A fitted model's guesses for real and hypothetical materials (not calculations)

Q: What does ML-r2SCAN meta-GGA give for Ta2V3W6 (C2/m, no. 12)?
A: The ε_2^inter(1 eV) is 38.9.

Q: What does ML-r2SCAN+rVV10 give for amorphous In61S29Si10 (remark: a learned potential made the glass)?
A: The ⟨CN⟩ is 4.3.

Q: What does ML-r2SCAN meta-GGA give for In5Sb (Cmmm, no. 65)?
A: The intensity reflection coefficient at 650 nm is 83.6 %.

Task: estimate the ML-r2SCAN meta-GGA result for PrGa3O6 (Cm, no. 8).
Answer: elastic stiffness constant C44 58.3 GPa

Task: estimate the ML-r2SCAN meta-GGA result for Ca2MgP2 (Cmc21, no. 36) (300 K).
Answer: C_V per unit volume 1.60 MJ/(m³ K)

Task: estimate the ML-r2SCAN meta-GGA result for YAu5 (F-43m, no. 216).
Answer: Poisson coefficient 0.406

Task: estimate the ML-r2SCAN+rVV10 result for the tetragonal yttrium disilicide (001)/Nb3Si2(111) interface.
Answer: CPD 0.43 eV

Q: What does ML-r2SCAN meta-GGA give for Nd2Ni12P7 (P-6, no. 174)?
A: The cell volume per atom is 12.5 Å^3/atom.

Q: What does ML-r2SCAN shifted to the HSE06 gap give for CaZn3AgF10 (P21/c)?
A: The absorption threshold for vertical transitions at α = 10 μm⁻¹ is 3.31 eV.

Task: estimate the ML-r2SCAN meta-GGA result for Ca3Y2Si3O12 (Pnma) (at 300 K).
Answer: median v_g (heat carriers) 3.59 km s⁻¹

Task: estimate the ML-r2SCAN+rVV10 result for Ba2Ac2SeSO3 (C2/m, no. 12).
Answer: frequency of the highest longitudinal optical (LO) mode at the Γ point 491 cm^-1

Task: estimate the ML-r2SCAN meta-GGA result for LaY2Mg (P4/mmm, no. 123).
Answer: transverse wave speed c_T 2.24 km s⁻¹

Q: What does ML-r2SCAN+rVV10 give for La8As3NSe4 (R-3m, no. 166)?
A: The volume-normalized absorption cross section of a small nanosphere in water (400–700 nm) is 8.04 μm²/μm³.

Task: estimate the ML-r2SCAN meta-GGA result for YTiCu (Pnma, no. 62).
Answer: Poisson coefficient 0.320

Task: estimate the ML-r2SCAN+rVV10 result for the antimony(0001)/rhodium(111) interface.
Answer: CPD -1.00 eV

Task: estimate the ML-r2SCAN meta-GGA result for Ni5Pt6As (Immm, no. 71).
Answer: cohesive energy (E_coh) 5.15 eV atom⁻¹